Surrogate-model predictions

crystal, method, remark, result
Fd-3m ZnGa2O4(100)/P-4m2 AlGaAs2(100) [zincblende (110)], ML-estimated r²SCAN+rVV10, -, separation work 2.5 J/m2
Fm-3m Rh(111)/Fm-3m Al(100), ML-estimated r²SCAN+rVV10, -, separation work 5.1 J/m2
Pm-3m LaCd(110)/P6/mmm YSi2(11-20), ML-estimated r²SCAN+rVV10, -, separation work 1.8 J/m2
P6_3/mmc Tc(0001)/R-3m NaN3(11-20), ML-estimated r²SCAN+rVV10, this method failed a lab check: work of separation, separation work 0.7 J/m2
Pm-3m Ba3SnO(110) on Fd-3m NdPt2(110), ML-estimated r²SCAN+rVV10, -, separation work 1.8 J/m2
TaB(111) (CrB type)–Mg(0001) interface, ML-estimated r²SCAN+rVV10, "this method has passed no lab check, and failed one on pairs that react", ideal work of separation (W_sep) 2.5 J/m2
Pm-3m CsBr(110)/Fm-3m PbSe(100), ML-estimated r²SCAN+rVV10, -, separation work 0.3 J/m2
C2 Ni5Ge3(100)/F-43m ZnS(110), ML-estimated r²SCAN+rVV10, this method failed a lab check: work of separation, separation work 1.3 J/m2
P6/mmm YB2(10-11)/P-6m2 GaSe(0001), ML-estimated r²SCAN+rVV10, this method failed a lab check: work of separation, separation work 0.7 J/m2
P63/mmc GaSe(0001) on I4/mmm RbAgO(110), ML-estimated r²SCAN+rVV10, -, separation work 0.3 J/m2
P4_12_12 Ti5Si4(101)/Im-3m Nb(100), ML-estimated r²SCAN+rVV10, -, separation work 4.5 J/m2
Pnma GdAlO3(100)/R-3c Ga2O3(01-12), ML-estimated r²SCAN+rVV10, -, separation work 1.8 J/m2